# Properties predicted by machine learning for possibly hypothetical materials (not calculations)

crystal  symmetry  case  method  remark  result
La  P63/mmc  dilute Fe solute  ML-r²SCAN  -  solution energy E_sol (elemental solute reference) 1.13 eV
Au(111)/single-layer ZrS2  -  -  ML-r2SCAN+rVV10 with HSE06 band edges  this method failed a lab check  n-type SBH 0.33 eV
amorphous Si29.2Zr7.6Y3.2O22.8N37.2  -  -  ML-r2SCAN+rVV10  a learned potential made the glass  energy of formation ΔE_f -1.93 eV/atom
amorphous germanium-antimony-selenium (20 at.% Ge, 32 at.% Sb and 48 at.% Se)  -  -  ML-r2SCAN with HSE06's shift  a learned potential made the glass; this method failed a lab check  estimated optical band gap E_g from the Tauc plot 0.82 eV
CoY2Si2  C2/m  (20-1) facet  ML-r²SCAN  -  surface energy 1.00 J m⁻²
Pd2CuBaF8  P-1  -  ML-r²SCAN  -  incompressibility 47.7 GPa
Rh3RuSc4  P-3m1  -  ML-r²SCAN  -  estimated energy band gap 0.00 eV
Ni(100)/single-layer antimonene  -  -  ML-r2SCAN+rVV10 with HSE06 band edges  this method failed a lab check  n-type SBH 0.94 eV